Properties predicted by machine learning for known or invented materials.

With ML-DFT-r2SCAN, we obtain for Lu2W3O12 in Ia-3d a predicted band gap volume deformation potential of -1.05 eV. Calculations on Ca2 La1 O6 Sb1 in P2₁/c, No. 14 with ML-DFT-r2SCAN yield a predicted band gap volume deformation potential of -4.61 eV. Calculations on As1 Bi1 F1 H4 N1 O4 in P2₁/m, No. 11 with ML-r2SCAN+rVV10 yield a predicted band gap volume deformation potential of 0.96 eV. With ML-r2SCAN+U, we obtain for Ca3Fe2IrO9 in C2/m a predicted band gap volume deformation potential of 1.39 eV. With ML-r2SCAN+rVV10, we obtain for Mg2 P2 Sr1 in P3̄m1, No. 164 a predicted band gap volume deformation potential of 1.12 eV. Calculations on Ge1 Os1 Se1 in Pmn2₁, No. 31 with ML-r2SCAN+rVV10 yield a predicted band gap volume deformation potential of -0.34 eV. With ML-r2SCAN+rVV10, we obtain for Cr1 H2 Sb3 Se7 in P2₁/c, No. 14 a predicted band gap volume deformation potential of 2.58 eV. Calculations on Al4 Cr2 Ga1 O12 V1 in P1̄, No. 2 with ML-DFT-r2SCAN yield a predicted band gap volume deformation potential of 0.07 eV. With ML-r2SCAN+rVV10, we obtain for Ba1 Mg3 Te4 in Pm3̄m, No. 221 a predicted band gap volume deformation potential of 0.74 eV. With ML-r2SCAN+rVV10, we obtain for Cl1 H13 N2 O2 S5 in P2₁, No. 4 a predicted band gap volume deformation potential of 0.21 eV. Calculations on Ba2Ru3O8 in C2/m with ML-DFT-r2SCAN yield a predicted band gap volume deformation potential of 0.67 eV. With ML-DFT-r2SCAN, we obtain for Mg2 O8 Ra1 V2 in P3̄, No. 147 a predicted band gap volume deformation potential of -0.98 eV. Calculations on ordered Zn₀.₅Cd₀.₂₅Hg₀.₂₅S in I4̄2m, No. 121 with ML-DFT-r2SCAN yield a predicted band gap volume deformation potential of -2.82 eV. With ML-DFT-r2SCAN, we obtain for K2 N7 O14 Zn2 in Pmc2₁, No. 26 a predicted band gap volume deformation potential of 1.24 eV. Calculations on Ag1 F2 Mn1 Se2 Sr2 in Pm, No. 6 with ML-DFT-r2SCAN yield a predicted band gap volume deformation potential of -2.41 eV. Calculations on F8 Li5 Mn1 in Cmmm, No. 65 with ML-r2SCAN+U yield a predicted band gap volume deformation potential of 0.42 eV. With ML-r2SCAN+U, we obtain for BaPFeCl7 in Cc a predicted band gap volume deformation potential of 0.40 eV. Calculations on Al1 Ca2 F1 O3 in P4/nmm, No. 129 with ML-DFT-r2SCAN yield a predicted band gap volume deformation potential of -3.75 eV. With ML-r2SCAN+rVV10, we obtain for Ba3 O6 Y2 in Cmce, No. 64 a predicted band gap volume deformation potential of -0.31 eV. With ML-r2SCAN+rVV10, we obtain for GeO (germanium(II) oxide) in Pca2₁, No. 29 a predicted band gap volume deformation potential of 3.71 eV. Calculations on Cl3 Fr1 Ni1 in P6₃/mmc, No. 194 with ML-r2SCAN+U+rVV10 yield a predicted band gap volume deformation potential of 0.68 eV. With ML-r2SCAN+rVV10, we obtain for P4 Se6 Sr1 in P1, No. 1 a predicted band gap volume deformation potential of 1.78 eV. With ML-DFT-r2SCAN, we obtain for Cu1 K1 S3 Th1 in R3̄, No. 148 a predicted band gap volume deformation potential of 0.70 eV.